Estimates, from a fitted model

# ML-estimated band gap [electronvolts]; ML-estimated volume per atom [Å³]; ML-estimated Debye temperature Θ_D [K]; ML-estimated polycrystalline bulk modulus [GPa]
K2AgIn3O6 = 2.83 15.15 329 100
AgSmO2 = 3.45 17.61 258 110
SbCl3O4 (P4122) = 3.00 20.7 180 13
K4SnSe4 = 2.27 34.0 161 17
NiRe0.95Te0.05O4 = 1.62 10.80 424 170
BaBiSO (P4/nmm) = 1.30 25.1 193 46
Ce2TeSe2 = 1.52 29.9 208 55
S3Sn = 1.96 22.6 239 28
Sr3N0.92O0.06Sb0.9Ta0.1 (Pm-3m, no. 221) = 1.04 27.4 283 52
Na2Sn3O7 = 3.72 12.60 439 120
Mg4Sb3 = 0.73 26.5 229 38
Bi1.94Sn0.06Se3 = 0.49 28.4 173 40
Na9GaSe6 = 2.65 25.3 235 27
Ce2Mn1.6Ir0.4O7 (Fd-3m, no. 227) = 1.39 12.21 429 180
Hg0.92Cd0.08Al2S4 = 3.21 22.3 269 48
S0.97Te0.03F6 = 8.62 13.77 151 5.2
Al7InAs8 = 2.20 23.3 361 72
YbAlS2 (I4/mcm, no. 140) = 1.11 20.7 305 63
Mg2GeS4 = 3.15 20.5 375 56
InAs0.38Sb0.62 (F-43m, no. 216) = 0.11 31.7 219 53
Rh0.9In0.1F3 (P321, no. 150) = 2.36 11.99 317 49
P2Se2O3 = 3.60 20.8 206 13
Sc0.39Ga0.61N = 3.65 12.04 570 170
CsErCuSe3 = 1.58 27.5 180 33
Bi2Nd4O9 (Pbam, no. 55) = 2.84 16.21 311 90
Ca0.8Sr0.2F2 = 10.94 13.98 468 79
PAs1.4Se0.425S0.075 = 1.37 23.6 223 24
Zn1.1Ga1.8Ge0.096Si0.004O4 = 4.53 10.75 523 180
KLa0.95Eu0.05Sb2 = 0.41 34.8 185 33
Sn0.11Te0.2Pb0.8Se0.89 = 0.28 29.4 162 41
KTaTeS6 = 1.92 25.2 183 21
MnHOF = 5.13 10.21 430 66